Neural-network predictions for real and hypothetical materials (not calculations):

Crystal	Symmetry	System	Method	Remark	Defect formation energy E^f for a mid-gap Fermi level [eV]
Sb2S6O21	P-1, triclinic	chlorine-on-oxygen substitution, defect formation energy minimized over growth conditions	ML-r²SCAN+rVV10 with HSE06 band edges	further charges may be stable	1.6
Cu2HfTe3	C2/m, monoclinic	bromine-on-tellurium substitution, defect formation energy minimized over growth conditions	ML-r²SCAN with HSE06 band edges	further charges may be stable	1.0